Neural-network predictions for known or invented materials.

Formula & Symmetry & System & Theory & Result \\
\hline
Cr$_2$W$_2$N$_3$ & C2/m, #12 & (31-1) facet & ML-DFT-r2SCAN & energy of adsorption of CO (r²SCAN meta-GGA) -1.85 eV \\
Bi$_2$InPd$_8$ & Immm, #71 & (132) facet & an ML model of the study of adsorption in HSE06+D4 (starting from r2SCAN's structures) & OH adsorption energy (HSE06+D4) 0.49 eV \\